Within ML-r²SCAN with HSE06 band edges, a film of LaNi on AlGaSb2 (001) (remark: this method failed a lab check) is found to have an electron barrier of 0.13 eV.
Within ML-r²SCAN with HSE06 band edges, a film of ZrVSi on BAs (001) (remark: this method failed a lab check) is found to have an electron barrier of 1.12 eV.
a film of Ti5Sn3 on O-terminated diamond (111) was studied in ML-r²SCAN with HSE06 band edges (remark: this method failed a lab check), where its electron barrier equals 3.20 eV.
a film of ScSe on AlAs (110) was studied in ML-r²SCAN with HSE06 band edges (remark: this method failed a lab check), where its electron barrier equals 1.00 eV.